Estimates from a network trained on simulations (not calculations):

crystal  symmetry  theory  remark  result
monoclinic magnesium tungstate (010) on top of rhombohedral LiRhO₂ (0001)  -  ML-r2SCAN+rVV10  this method failed a lab check  work of separation 0.84 J/m²
amorphous Co₀.₆Ni₀.₂₁La₀.₁P₀.₀₉ alloy  -  ML-r²SCAN  a learned potential made the glass  formation energy -0.10 eV/atom
titanium dioxide (100) [P4₂/mnm] on top of cubic indium arsenide (110)  -  ML-r2SCAN+rVV10  this method failed a lab check  work of separation 0.35 J/m²
Fm-3m Al(111) on Fd-3m La2Zr2O7(110)  -  ML-r2SCAN+rVV10 with HSE06 band edges  this method failed a lab check  electron barrier 1.39 eV
ordered Ga₂Si₀.₅Ge₀.₅Pd₈  P3, No. 143  ML-r²SCAN  -  plasma frequency 3.12 eV
AgNi₂Fe₃Sb₄As  P4₂/m, No. 84  ML-PBEsol  -  bulk modulus 121 GPa
cubic cesium chloride (110)/NaCl-type terbium nitride (100) interface  -  ML-r2SCAN+rVV10 with HSE06 band edges  4f levels left out  valence offset (film less substrate) -3.73 eV
orthorhombic Te₂SO₇ (110) covered by 1T-PtTe₂ (0001), coincidence cell 3  -  ML-r2SCAN+rVV10 with HSE06 band edges  this method failed a lab check  electron barrier 1.70 eV